Learned estimates of DFT results for possibly hypothetical materials:

rhombohedral ordered GeTe0.5S0.5 (space group R3m, rhombohedral) by ML-r2SCAN+rVV10 (remark: without LO-TO splitting) => highest zone-center phonon 301 cm-1
tetragonal ErCoC (111) (space group P4_2/mmc, tetragonal) by ML-r²SCAN => work function 3.48 eV
SnS2 monolayer in contact with Cd (0001) by ML-r2SCAN+rVV10 with HSE06 band edges (remark: this method failed a lab check) => electron barrier 0.12 eV
GaAs0.9375P0.0625/GaP0.6875Sb0.3125 on GaAs(001) by ML-HSE06 with spin–orbit coupling (remark: this method failed a lab check) => hole barrier from the first layer into the second -0.19 eV
tetragonal Y8In3FeIr2Rh5 (space group I4mm, tetragonal) by ML-r²SCAN => plasma frequency 2.45 eV
NbPt2/α-Ga2O3 (0001) stack by ML-r²SCAN => interface energy 1.49 J/m²
KBa2Lu3Ge2O11 (space group Pmm2), at 300 K by ML-r²SCAN => isotopically pure lattice thermal conductivity 2.44 W/(m K)
triclinic C4H14Cl2N2S2Te (10-1) (space group P-1, triclinic) by ML-r2SCAN+rVV10 => surface energy 0.17 J/m2
monoclinic MgAu2SnS4 (space group P2, monoclinic) by ML-r2SCAN+rVV10 (remark: without LO-TO splitting) => highest zone-center phonon 381 cm-1
hexagonal Sr3SeAl3Ge2 (space group P-62m, hexagonal) by ML-r²SCAN => plasma frequency 2.96 eV
Pd3Te8 (space group R-3), (10-14) surface by an ML model of the study of adsorption in HSE06 (starting from r2SCAN's structures) => adsorption energy of CO by HSE06 -0.15 eV
triclinic C28H24Ge2O4P4 (space group P-1, triclinic) by ML-HSE => estimated band gap 4.23 eV
cubic BaBe4GeO7 (space group F-43m, cubic), V_O× center, at the O-rich extreme by ML-r2SCAN+rVV10 => formation energy 5.70 eV
a-TeO2–ZrO2–La2O3 (67.7 mol% TeO2, 24.7 mol% ZrO2, 7.5 mol% La2O3) by ML-r2SCAN+rVV10 (remark: a learned potential made the glass) => Young's modulus 54 GPa
AlP/In0.75Al0.25As on InP(001) by ML-HSE06 with spin–orbit coupling (remark: this method failed a lab check) => hole barrier from the first layer into the second -0.55 eV
rhombohedral ThTa2AsSe5 (10-14) (space group R-3m, rhombohedral) by ML-RPBE => adsorption energy of N by RPBE 0.26 eV